Learned estimates of DFT results:

We ran ML-DFT-r2SCAN on Sr₄Ti₂₇ZnIr₂Pd₆ (Pc, monoclinic) and found that its interband imaginary permittivity ε″ at 5 eV is 7.04.

When SrPt₃Au₉ intermetallic (C2/m, monoclinic) is calculated with ML-DFT-r2SCAN, the interband imaginary permittivity ε″ at 5 eV is 5.39.

When LaNi₃Au₂ intermetallic (P6/mmm, hexagonal) is calculated with ML-DFT-r2SCAN, the interband imaginary permittivity ε″ at 5 eV is 6.48.

When Ba₃Pd₂As₃ (barium palladium arsenide) (Cmcm, orthorhombic) is calculated with ML-DFT-r2SCAN, the interband imaginary permittivity ε″ at 5 eV is 6.57.

When Fe24BP11 (P-62m) is calculated with ML-DFT-r2SCAN, the interband imaginary permittivity ε″ at 5 eV is 8.7.

When Y₂ZnCu₂ intermetallic (Cmmm, orthorhombic) is calculated with ML-DFT-r2SCAN, the interband imaginary permittivity ε″ at 5 eV is 5.74.

We ran ML-DFT-r2SCAN on Ti₅Mo₃C₇ (titanium molybdenum carbide) (R3, rhombohedral) and found that its interband imaginary permittivity ε″ at 5 eV is 12.7.

We ran ML-r²SCAN+rVV10 on La₂OsC (lanthanum osmium carbide) (Immm, orthorhombic) and found that its interband imaginary permittivity ε″ at 5 eV is 5.89.

When YAuGe (yttrium gold germanide) (P6̄m2, hexagonal) is calculated with ML-DFT-r2SCAN, the interband imaginary permittivity ε″ at 5 eV is 9.1.

When La₂Pd₂Te (lanthanum palladium telluride) (P6₃/mmc, hexagonal) is calculated with ML-DFT-r2SCAN, the interband imaginary permittivity ε″ at 5 eV is 8.5.

We ran ML-DFT-r2SCAN on Sc₅FeCu₆ intermetallic (C2/m, monoclinic) and found that its interband imaginary permittivity ε″ at 5 eV is 7.98.

When Ag₂Zn₅Pd intermetallic (I4mm, tetragonal) is calculated with ML-DFT-r2SCAN, the interband imaginary permittivity ε″ at 5 eV is 3.96.